Surrogate-model predictions

When the In–Si complex (In_{Si}–Si_{C}) in 4H-silicon carbide is calculated with ML-hybrid DFT (HSE06) (remark: shallow levels aren't counted), the transition level ε(+3/+1) measured from the VBM is 0.22 eV. When the Be–Ca complex (Be_{Hf}–Ca_{Hf}) in monoclinic hafnium oxide [P21/c, #14] is calculated with estimated hybrid DFT (HSE06), the binding energy E_b for Be_{Hf}^{-1} + Ca_{Hf}^{0} -> (Be_{Hf}–Ca_{Hf})^{-1} (positive if bound) is 1.77 eV.